# room-temperature ML-estimated formation enthalpy for Ti1.02Te1.97S0.03
value = '-0.74 eV/atom'
Sample: TaIrGe0.6Ga0.4. Known ML-estimated band-gap energy: 1.13 eV.